{"compound": "WTi on amorphous SiO2", "method": "ML-DFT-r2SCAN", "remark": "a learned potential made the glass", "unrelaxed W_sep [J/m²]": 3.00}
{"compound": "Zr in the Al matrix (T = 800 K)", "method": "ML-DFT-r2SCAN", "free energy of grain boundary segregation [eV]": -0.43}
{"compound": "Hf2Cu/GaN (10-10) stack", "method": "ML-DFT-r2SCAN", "γ_int [J/m²]": -0.95}
{"compound": "Sb36Te8Se39S17 glass", "method": "ML-r2SCAN+rVV10", "remark": "a learned potential made the glass", "per-atom formation energy [eV/atom]": -0.16}